Al alloyed with I (T = 450 K) by ML-r2SCAN meta-GGA → ΔG_seg at grain boundaries -1.81 eV
IrLaFeSnO6 (Pc) by ML-r2SCAN+rVV10 → heat of formation -2.02 eV atom⁻¹
CaZr2O5 (P-1), V_Ca migration, ion charge: 2, path: the easiest by ML-r2SCAN on a learned potential's paths → activation barrier for hopping 2.49 eV
Na5SiO3N (P21/m) by ML-r2SCAN meta-GGA (remark: without LO-TO splitting) → top zone-centre optical mode 948 1/cm